Machine-learning estimates, not calculations

formula  space group  case  functional  result
monoclinic HfO2  P21/c  interstitial Fe next to interstitial Na  ML-HSE06  defect-pair binding energy for Fe_i(+2) + Na_i(+1) → Fe_i–Na_i(+3) -0.24 eV
InGaZnO4  P2/m  Be_Ga-Si_Ga complex, an ordered alloy  ML-estimated HSE06  energy released by the reaction Be_Ga(-1) + Si_Ga(+1) → Be_Ga–Si_Ga(0) 0.48 eV
theta-Al2O3  C2/m  Sn on the Al sublattice directly beside the K interstitial  estimated HSE06  binding energy (attraction positive) for Sn_Al(-1) + K_i(-1) → Sn_Al–K_i(-2) 0.9 eV
In2O3  -  interstitially diffusing N with charge +1, bixbyite  ML-estimated HSE06  migration energy 1.94 eV